At the ML-r²SCAN level, the (010) surface of CdZn4S5 (Cc) shows an ionization potential of 6.31 eV.
At the ML-r²SCAN level, a (1 0 0)-oriented surface of SnAg2SiSe2S2 (No. 31) shows an ionization potential of 5.53 eV.
At the ML-r²SCAN level, a (0001)-oriented surface of SnAmRaBaO6 (No. 156) shows an ionization potential of 3.11 eV.
According to ML-r2SCAN+rVV10, a (0 0 1)-oriented surface of Nd8Se7S4O (No. 62) (remark: 4f levels left out) has an ionization potential of 5.95 eV.
At the ML-r2SCAN+D4 level, a (1 1 3)-oriented surface of BaO (No. 62) shows an ionization potential of 2.92 eV.
According to ML-r2SCAN+rVV10, a (0 0 1)-oriented surface of Li2SrSiS4 (No. 23) has an ionization potential of 5.80 eV.
At the ML-r²SCAN level, a (1 0 3)-oriented surface of MoNa3O5 (No. 138) shows an ionization potential of 4.80 eV.
According to ML-r²SCAN, a (1 0 0)-oriented surface of Zr2Ca2GeSiO10 (No. 5) has an ionization potential of 6.69 eV.
At the ML-r2SCAN+rVV10 level, a (1 1 0)-oriented surface of MgSiP2 (No. 122) shows an ionization potential of 5.76 eV.
At the ML-r2SCAN+rVV10 level, the (0001) surface of MgIn6SnCl2F10 (R-3) shows an ionization potential of 5.40 eV.
At the ML-r²SCAN level, a (2 1 0)-oriented surface of WMoMg2N4 (No. 7) shows an ionization potential of 3.50 eV.
According to ML-r2SCAN+rVV10, the (100) surface of NaLi3CuAgSb2 (Pmm2) has an ionization potential of 3.05 eV.
According to ML-r²SCAN, a (1 1 1)-oriented surface of PbGeS4 (No. 14) has an ionization potential of 5.88 eV.
According to ML-r²SCAN, a (12-32)-oriented surface of Co8K5S10 (No. 160) has an ionization potential of 3.71 eV.
According to ML-r2SCAN+U, a (0001)-oriented surface of V2Cu2Ge2O9 (No. 165) has an ionization potential of 4.93 eV.
At the ML-r²SCAN level, a (10-14)-oriented surface of DyNaSe2 (No. 166) (remark: 4f levels left out) shows an ionization potential of 5.25 eV.